Machine-learning estimates, not calculations

* wurtzite ZnO, C_O-Sc_Zn complex: ML-HSE06 association energy for C_O(+4) + Sc_Zn(+1) → C_O–Sc_Zn(+5) -1.62 eV
* ZrO2, Pt_int [+4], monoclinic: ML-estimated r2SCAN kinetic barrier to long-range diffusion 3.47 eV
* alpha-Al2O3 (space group R-3c), vanadium interstitial adjacent to substitutional tin on the aluminum site: ML-estimated HSE06 (remark: shallow levels aren't counted) (−2/−1) CTL above the VBM 7.61 eV
* monoclinic HfO2, La replacing a Hf atom next to substitutional Mn on the Hf sublattice: ML-predicted HSE06 (remark: shallow levels aren't counted) +2/+1 thermodynamic level (from VBM) 0.31 eV
* GeO2 (space group P42/mnm), P interstitial carrying total charge +1, rutile: ML-predicted HSE06 energy barrier for diffusion (excluding formation) 1.43 eV
* GaN (space group P63mc), interstitial As diffusion, wurtzite, charge +5: estimated HSE06 migration enthalpy 2.22 eV
* tetragonal SrTiO3, Ta_Sr-Sr_i pair: surrogate HSE06 (remark: shallow levels aren't counted) +3/+2 level, VBM-referenced 3.32 eV
* cubic BN, Ca atom at an interstitial site [+2]: ML-r2SCAN migration barrier 2 eV
* beta-Si3N4 (space group P63/m), interstitial Mn directly beside Mn at a site normally held by Si: ML-predicted HSE06 (remark: shallow levels aren't counted) ε(+1/0) measured down from the conduction band edge 4.03 eV
* zinc-blende ZnSe, vacancy left by a missing Zn atom with the In-on-Zn substitution as its nearest neighbour: surrogate HSE06 binding energy (Fermi level at mid-gap) 0.85 eV
* zinc-blende ZnS (space group F-43m), Li on Zn's site next to a vacancy of Zn: ML-HSE06 (remark: shallow levels aren't counted) ε(0/-1) referenced to the valence band edge 0.5 eV
* β-Ga2O3, single Al atom replacing Ga paired with Ga substituting for O at nearest-neighbour distance: surrogate HSE06 defect-pair binding energy for Al_Ga(0) + Ga_O(+5) → Al_Ga–Ga_O(+5) 0.36 eV
* wurtzite AlN, Y on Al's site next to interstitial Cl: ML-estimated HSE06 binding energy (positive if they attract) (Y_Al(0) + Cl_i(-1) → Y_Al–Cl_i(-1)) 0.65 eV
* 4H-SiC, Cl_C substitutional defect and a single Na interstitial on neighbouring sites: ML-estimated HSE06 (remark: shallow levels aren't counted) transition level for +1/0 relative to the VBM 2.27 eV
* GaP, diffusing Mn interstitials, q = 0, zinc-blende: estimated r2SCAN migration barrier 0.49 eV
* B3 AlAs, complex of Mo at an Al site and a Li_i interstitial: ML-estimated HSE06 binding energy of the 0 complex 0.72 eV
* α-quartz SiO2, Al on Si's site next to N on O's site: ML-HSE06 binding energy (positive if they attract) (Al_Si(0) + N_O(+1) → Al_Si–N_O(+1)) 1.93 eV
* SiGe, ordered as zinc blende (the real alloy is random), Fe_i-Na_i complex: ML-estimated HSE06 pair binding energy (Fe_i(+1) + Na_i(+1) → Fe_i–Na_i(+2)) -0.14 eV
* cubic diamond (C), N on C's site next to interstitial F: surrogate HSE06 (remark: shallow levels aren't counted) 0/-1 ionization level above the VBM 4.62 eV
* 2H-WSe2 (space group P63/mmc), nearest-neighbor pair of Ti on the W site and Ga in place of one W atom: ML-HSE06 binding energy (positive if they attract) (between neutral defects) 0.47 eV
* zircon-type HfSiO4, one Sc atom in place of a host Hf atom as a nearest neighbour of Lu on the Hf sublattice: ML-HSE06 (remark: shallow levels aren't counted) transition level above valence band (+1/0) 0.16 eV
* bixbyite In2O3, O interstitial with the Na-on-In substitution as its nearest neighbour: ML-HSE06 binding energy at E_F = the conduction band's bottom 0.26 eV
* TiO2 (space group P42/mnm), Mn migration by the interstitial mechanism, rutile, charge +2: ML-predicted HSE06 energy barrier for diffusion (excluding formation) 1.1 eV
* HfZrO4 (space group Pc), N_O substitution paired with Y at a Zr site, an ordered alloy: ML-estimated HSE06 (remark: shallow levels aren't counted) transition level above valence band (+1/0) 1.97 eV